At the ML-r2SCAN+U level, ZnAlSi4O10 (space group P4/ncc) shows a centroid of the phonon DOS of 523 cm⁻¹.